crystal, space group, system, theory, surface energy [J/m²]
AlGeAs, "R3m, no. 160", (11-26) surface plane, ML-r²SCAN, 1.0
InGa8, "P-31m, no. 162", (2-1-11) surface plane, ML-r²SCAN, 0.4